Estimates, from a fitted model

For each compound: ML-estimated lattice constant c [Å]; ML-estimated incompressibility [gigapascals]; ML-estimated Debye temperature Θ_D [K]; ML-estimated formation enthalpy [eV per atom]; ML-estimated heat conductivity [W m⁻¹ K⁻¹]
HfSi4Ir3 (#176) = 4.86 218 328 -0.8 8.6
Pd1.6SiPt0.4 (#189) = 3.58 180 277 -0.69 21.3
TbBi2 (#194) = 8.7 58 154 -0.70 12.4
CsGdSe4 (P4/nbm) = 9.8 32.4 180 -1.3 0.80
AgBiSe (#186) = 12.2 38.4 124 -0.15 0.326
CrOF4 (#160) = 9.2 13.9 230 -2.1 1.45
Ca10(PS4)6(SH)2 (#176) = 8.7 40.3 306 -1.3 1.35
Rb2TeO4 (I4/mmm) = 14.7 38.8 245 -1.6 1.65
Ag0.65Sb0.009Bi0.441I2 (#166) = 24.0 16.2 106 -0.36 0.268
La1.7Y0.3NiO4.13 (#139) = 15.0 139 403 -3.0 2.41
Tl4PbS3 (#130) = 11.0 23.0 121 -0.38 0.57
Ga0.8Ag2.2 (#189) = 4.57 97 215 -0.05 89
PrSn6Fe4 (#121) = 8.6 92 299 -0.21 5.7
CoTa1.76Nb0.24O6 (#136) = 9.1 206 475 -2.7 3.07
Ir0.2Sn0.8O2 (#136) = 5.8 215 494 -1.7 25.9
K2Co4P3 (#189) = 10.1 59 327 -0.53 18.0
Y3Cu2 (#148) = 10.0 56 194 -0.25 2.73
SeV2Zn10 (#139) = 7.9 89 308 -0.21 9.0
ErGa3B4Se12 (#155) = 11.4 36.3 214 -0.66 1.31
CrGe4Bi2 (I4/mcm) = 12.2 57 189 -0.02 5.7
Yb9Si4 (#87) = 6.4 45.3 198 -0.56 1.33
NaTi3Be3Ag3O9F4 (#160) = 17.9 98 372 -2.6 1.49
BaFe2As1.23P0.77 (#139) = 13.1 73 330 -0.72 2.82
Li4BrN (R-3m) = 19.5 38.5 453 -0.9 2.34